Estimated by a model fitted to DFT

compound  space group  case  theory  remark  result
wurtzite AlN  P63mc  Te at a site normally held by N directly beside an empty Al lattice site  estimated HSE06  -  binding energy of the +1 complex 4.94 eV
4H-SiC  -  Ga_Si-Mn_i pair  ML-estimated HSE06  shallow levels aren't counted  ε(0/-1) above the valence band maximum 2.67 eV
hafnon (HfSiO4)  -  Sn replacing a Hf atom beside Si at a Hf site  ML-predicted HSE06  -  pair binding energy (Si_Hf(0) + Sn_Hf(0) → Si_Hf–Sn_Hf(0)) 0.12 eV
germanium  -  interstitial H next to interstitial Li  ML-HSE06  -  binding energy with pair and constituents neutral 1.44 eV
CdTe  -  Ti_Cd + V_Cd complex in charge state 0, zinc-blende  ML-r2SCAN  -  migration barrier 1.38 eV
Si-I  -  complex formed by an interstitial Na atom and an interstitial vanadium atom  ML-estimated HSE  -  E_b (energy cost of separating the pair) for Fermi energy at the conduction band edge 0.57 eV
molybdenite (MoS2)  P63/mmc  Al on Mo's site next to Sc on Mo's site  estimated HSE06  -  binding energy of the neutral pair 0.18 eV
hexagonal GaN  -  complex of a vacancy on the Ga site and a Be_i interstitial  ML-estimated HSE06  shallow levels aren't counted  E_C − ε(+2/+1) 3.18 eV
Ga2O3  C2/m  Co in interstitial configuration, q = 0, β-phase  ML-HSE06  -  energy barrier for diffusion (excluding formation) 0.06 eV
α-quartz SiO2  -  nearest-neighbor pair of an O_Si substitution and C on the Si site  ML-estimated HSE06  shallow levels aren't counted  energy of the 0/-1 transition above the valence band top 4.82 eV
h-BN  P63/mmc  nearest-neighbour pair of Sb occupying one B site and an interstitial Cu atom  ML-HSE06  shallow levels aren't counted  E_C − ε(+3/+1) 4.29 eV
α-Al2O3  -  one Sn atom in place of a host Al atom with the Hf-on-Al substitution as its nearest neighbour  ML-predicted HSE06  -  binding energy of the +2 complex -0.41 eV
In2O3  Ia-3  Ni_int, q = +1, bixbyite  ML-r2SCAN  -  migration barrier 0.58 eV
alpha-quartz GeO2  -  one Zn atom in place of a host Ge atom in the first coordination shell of N at a site normally held by O  ML-predicted HSE06  -  binding energy of the pair in charge state +2 3.51 eV
CaF2  Fm-3m  Li_i defect with one H atom in an interstitial position as its nearest neighbour  estimated HSE06  -  charge-neutral pair binding energy 4.42 eV
ZrSiO4  I41/amd  1NN complex of a single Lu atom replacing Si with a vacancy left by a missing Zr atom  estimated HSE06  -  binding energy (positive if they attract) (Lu_Si(-1) + v_Zr(-2) → Lu_Si–v_Zr(-3)) 0.95 eV
antiferrodistortive SrTiO3  -  Si on the Sr site next to a Na_i interstitial  ML-predicted HSE06  shallow levels aren't counted  ε(+3/+1) − E_V 3.01 eV
B1 MgO  -  C on O's site next to interstitial Cu  surrogate HSE06  shallow levels aren't counted  thermodynamic +7/+6 level above the valence band 0.26 eV
polar orthorhombic HfO2  -  1NN complex of Li at an interstitial site with Be at a site normally held by Hf  surrogate HSE06  -  binding energy for all-neutral constituents 5.62 eV
anatase TiO2  -  C atom occupying a Ti site paired with a vacant O site  ML-predicted HSE06  -  binding energy when E_F lies at mid-gap 0.8 eV
diamond  -  B_C-V_C complex  ML-predicted HSE06  -  binding energy (positive if they attract) (Fermi level at the conduction band's bottom) 1.3 eV
zinc-blende ZnS  -  nearest-neighbor pair of scandium substituting for zinc and scandium replacing a zinc atom  ML-HSE06  -  stabilization energy of the pair in Sc_Zn(0) + Sc_Zn(+1) → Sc_Zn–Sc_Zn(+1) 0.29 eV
ZnTe  F-43m  Sn atom occupying a Zn site next to interstitial H  ML-estimated HSE06  shallow levels aren't counted  location of ε(+3/+1) above the valence band edge 0.19 eV
zinc-blende ZnSe  -  Pd atom at an interstitial site in the +1 charge state  surrogate r2SCAN  -  migration barrier 0.26 eV